Predictions of a model fitted to DFT for known or invented materials (not simulated directly).

We ran ML-HSE06 on ordered Sb$_2$Te$_{0.75}$Se$_{1.5}$S$_{0.75}$ [Pmc2$_1$, orthorhombic] and found that its predicted band-gap energy is 1.07 eV.